At the ML-r2SCAN level, FeTiN2 [P2/c, no. 13] shows an estimated band gap of 0.00 eV.
At the ML-r2SCAN level, MgSr3Zr9N14 [R3, no. 146] shows an estimated band gap of 0.00 eV.